{"compound": "Ca4Mn2Fe3H2O12", "space_group": "Pmm2", "method": "ML-r2SCAN+U and HSE06", "electronic permittivity": 4.66}
{"compound": "Na3In3AgBiMo8O32", "space_group": "C2", "method": "ML-r2SCAN meta-GGA", "electronic permittivity by r2SCAN": 4.24}
{"compound": "PuOI", "space_group": "I213", "method": "ML-r2SCAN and PBEsol+U", "electronic permittivity": 5.88}
{"compound": "ordered Mg0.2Cd0.8O", "space_group": "Immm", "method": "ML-r2SCAN meta-GGA", "electronic permittivity by r2SCAN": 5.24}